Properties predicted by machine learning for materials that may not exist (not first-principles results):

Within ML-r2SCAN, Ba2Ga3Au3 (space group P3m1) is found to have an average sound velocity of 1.58 km/s. Within ML-r2SCAN, Mo2Ti18Th3N9 (space group C222) is found to have an average sound velocity of 4.04 km/s.